These calculated values have been blurred a little, so none is exact

Calculations on the Si_Y–O_i center in cubic yttria (Ia-3) with approximate HSE06 hybrid DFT yield a (−/3−) charge transition level above the VBM of 4.88 eV.
Calculations on the Sr_Hf–Ta_Hf center in o-hafnia (Pca2_1) with approximate HSE06 hybrid DFT (remark: the host may rearrange around Sr_Hf–Ta_Hf(+1)) yield a (+/−) charge transition level above the VBM of 1.05 eV.
Calculations on the C_N–Mg_Al center in w-aluminum nitride with approximate HSE06 hybrid DFT yield a (−/2−) charge transition level above the VBM of 3.16 eV.
Calculations on the F_O–Zr_Al center in alpha-aluminum oxide (R-3c) with approximate HSE06 hybrid DFT (remark: some electrons of F_O–Zr_Al(-3) may be the host's own) yield a (2−/3−) charge transition level above the VBM of 7.65 eV.